These calculated values have been blurred a little, so none is exact

With approximate HSE06, we obtain for the Ba–Sr complex (Ba_Hf–Sr_Hf) in monoclinic HfO2 (remark: the host may rearrange around Ba_Hf–Sr_Hf(0); the host may rearrange around Ba_Hf(0); the host may rearrange around Sr_Hf(0)) a binding energy (positive if they attract) (Ba_Hf(0) + Sr_Hf(0) → Ba_Hf–Sr_Hf(0)) of 1.71 eV.